Approximate values: calculated results with some random noise added.

With approximate HSE06, the binding energy (isolated defects minus complex) for neutral pair from neutral constituents for a pair made of a vanadium interstitial and substitutional Au in Si is about 1.89 eV.
Estimated binding energy (isolated defects minus complex) for neutral pair from neutral constituents for the H_i-Sb_Si associate in Si (approximate HSE06): about 1.49 eV.
This section concerns the Y_Al-Y_Al associate in sapphire (Al2O3), whose binding energy (isolated defects minus complex) for neutral pair from neutral constituents in approximate HSE06 is 0.63 eV.
The binding energy (isolated defects minus complex) for neutral pair from neutral constituents obtained with approximate HSE06 for the V_O-Al_Zr associate in ordered Hf0.5Zr0.5O2 (Pc, compositionally ordered alloy) is 3.60 eV.
Approximate HSE06 puts the binding energy (isolated defects minus complex) for neutral pair from neutral constituents for the Mg_In-Be_In associate in InP at 0.28 eV.
